ML estimates for known or invented materials.

- Ge/In0.6875Ga0.3125As on GaAs(001): ML-HSE06+SOC (remark: this method failed a lab check) valence band step from In0.6875Ga0.3125As to Ge 0.30 eV
- trigonal Ti4Ga2C3 (P-3m1), (10-11) facet: ML-r²SCAN γ_surf 1.79 J m⁻²
- trigonal SrZrH2Cl8 (P31c): ML-r2SCAN+rVV10 effective hole mass 5.7 mₑ
- monoclinic ordered Zr0.5Hf0.5O2 (P2/c), Zr_Hf center, in the growth that favours it most: ML-r2SCAN with HSE06 band edges (remark: further charges may be stable) defect formation energy E^f for a mid-gap Fermi level 0.09 eV
- cubic Sn2Ge6Ir3O19 (I23): ML-r²SCAN enthalpy of formation -1.43 eV atom⁻¹
- Li3BS3 (Pnma), Hf on Li's site: ML-r2SCAN with HSE06 band edges (remark: further charges may be stable) (1+/0) level relative to the valence band maximum 2.93 eV
- orthorhombic RhNb3 (Pnma): ML-r²SCAN ρ(300 K) 50 uOhm cm
- monoclinic Zn3Mo2O9 (P2_1/m), C_O center: ML-r2SCAN with HSE06 band edges (remark: further charges may be stable) (1+/0) level relative to the valence band maximum 2.50 eV
- rhombohedral ordered Mg7.5Zn7.5GaP (R-3): ML-r2SCAN+rVV10 rigidity modulus 27.4 GPa
- monoclinic NaAuO2 (P2_1/c), Tb_Na center: ML-r2SCAN with HSE06 band edges (remark: further charges may be stable; 4f levels left out) (1+/0) level relative to the valence band maximum 2.16 eV
- SnFe5Sc7 (Imm2): ML-r²SCAN bulk modulus 82 GPa
- Cu(111)/YCuS2(100) stack: ML-r2SCAN+rVV10 (remark: this method failed a lab check) interfacial work of separation 1.13 J m⁻²
- rhombohedral PtAl2SnO6 (R3), at 300 K: ML-r2SCAN+U κ_lat without phonon-isotope scattering 16.4 W/m-K
- tetragonal Rb2FeH4 (P4_2/mnm): ML-GW (G0W0@r2SCAN) predicted energy band gap 3.28 eV
- melt-quenched amorphous Sb65Se35: ML-r2SCAN with HSE06's shift (remark: a learned potential made the glass; this method failed a lab check) predicted Tauc band gap 0.43 eV
- matlockite-type PbIF: ML-r2SCAN and r2SCAN+rVV10 ε(0) 44.2